Estimated by a model fitted to DFT

- monoclinic hafnium(IV) oxide, diffusion of interstitial tungsten, net charge 0: ML-predicted r2SCAN meta-GGA migration barrier 2.83 eV
- 3C-carborundum (F-43m), complex of carbon-site phosphorus and an interstitial vanadium atom: estimated HSE06 hybrid DFT association energy (neutral defects, positive if bound) 0.29 eV